Estimates for ideal, clean interfaces

Calculations on the orthorhombic BaZnF4 (010)/cubic ZnGa2O4 (110) interface with ML-estimated r2SCAN+rVV10 yield a work of separation of 0.8 J/m².
With ML-estimated r2SCAN+rVV10, we obtain for the cubic Pd3Sn (100)/orthorhombic IrGe (001) interface a work of separation of 3.2 J/m².